Q: What does ML-r2SCAN+rVV10 give for triclinic Nb2S9(1-10) surface in P-1?
A: The surface energy γ is 0.19 J m⁻².

Q: What does ML-r2SCAN+rVV10 give for monoclinic dinitrogen tetraoxide(10-1) surface in P21/c?
A: The surface energy γ is 0.16 J m⁻².

Task: estimate the ML-DFT-r2SCAN result for trigonal ThHf2O6(10-11) surface in P-31m.
Answer: surface energy γ 1.12 J m⁻²

Task: estimate the ML-r2SCAN+rVV10 result for tetragonal AgHg2InTe4(211) surface in I-4.
Answer: surface energy γ 0.36 J m⁻²